Machine-learning estimates, not calculations

[estimated HSE06] monoclinic HfO2, nearest-neighbor pair of interstitial hydrogen and hafnium at an oxygen site (remark: shallow levels aren't counted): ε(+7/+5) measured down from the conduction band edge = 3.88 eV
[surrogate HSE06] α-quartz SiO2 (space group P3221), carbon on the silicon site paired with a Li_i interstitial (remark: shallow levels aren't counted): E_C − ε(-1/-2) = 0.23 eV